Estimates from a network trained on simulations for known or invented materials (not first-principles results).

| Crystal | Method | Remark | Energy of formation from the elements [eV per atom] |
|---|---|---|---|
| Mn-H glass (8 at.% H, balance Mn, 3.464 g/cm3) | ML-r2SCAN+rVV10 | a learned potential made the glass | 0.39 |
| glassy Ca-Hf (31 at.% Hf, balance Ca) | ML-DFT (r2SCAN) | a learned potential made the glass | 0.24 |
| indium silicon tin oxide glass (Si/(In+Si+Sn) = 0.16, Sn/(In+Si+Sn) = 0.15) | ML-r2SCAN+rVV10 | a learned potential made the glass | -1.99 |
| Pb-Se-Sr glass (21 at.% Se and 16 at.% Sr, balance Pb) | ML-r2SCAN+rVV10 | a learned potential made the glass | -0.45 |
| Sr-H glass (13 at.% H, balance Sr, 1.805 g/cm3) | ML-r2SCAN+rVV10 | a learned potential made the glass | -0.10 |
| silicon tantalum oxide glass (Si0.81Ta0.19O2.095) | ML-r2SCAN+rVV10 | a learned potential made the glass | -2.97 |
| amorphous Zr72Lu28 oxide | ML-r2SCAN+rVV10 | a learned potential made the glass | -3.71 |
| SiHfON glass (29.7 at.% Si, 7 at.% Hf, 43 at.% O and 20.3 at.% N) | ML-r2SCAN+rVV10 | a learned potential made the glass | -2.40 |